Estimates from a network trained on simulations for known or invented materials (not calculations).

CaZrO₃(001)–Ag(001) interface by ML-r²SCAN+rVV10 (remark: this method failed a lab check) -> work of separation 0.84 J/m²
HfSiO₄(100)–Na(110) interface by ML-r²SCAN+rVV10 (remark: this method failed a lab check) -> work of separation 0.67 J/m²
Li₂O(111)–Nb(110) interface by ML-r²SCAN+rVV10 (remark: this method failed a lab check) -> work of separation 0.71 J/m²
LaScO₃(100)–TiAl(101) interface by ML-r²SCAN+rVV10 (remark: this method failed a lab check) -> work of separation 1.77 J/m²
WSi-terminated W₅Si₃(110)–Al(111) interface by ML-r²SCAN+rVV10 (remark: this method failed a lab check) -> work of separation 3.49 J/m²
Co(0001) on Co-ended CoSi(111) (FeSi structure) by ML-r²SCAN+rVV10 (remark: this method failed a lab check) -> work of separation 3.78 J/m²
diamond-type C(001)–Ru(0001) interface by ML-r²SCAN+rVV10 (remark: this method failed a lab check) -> work of separation 4.11 J/m²
Re(0001) on LiCl(001) (rock salt structure) by ML-r²SCAN+rVV10 (remark: this method failed a lab check) -> work of separation 0.45 J/m²
TiAl-terminated Ti₃AlC(001)–Ir(111) interface by ML-r²SCAN+rVV10 (remark: this method failed a lab check) -> work of separation 4.90 J/m²
Ga(010) on Al2SiO5(101) (andalusite structure) by ML-r²SCAN+rVV10 (remark: this method failed a lab check) -> work of separation 0.65 J/m²
PbF₂(111)–Ir(111) interface by ML-r²SCAN+rVV10 (remark: this method failed a lab check) -> work of separation 0.82 J/m²
Ni₂B(112)–Rh(001) interface by ML-r²SCAN+rVV10 (remark: this method failed a lab check) -> work of separation 4.71 J/m²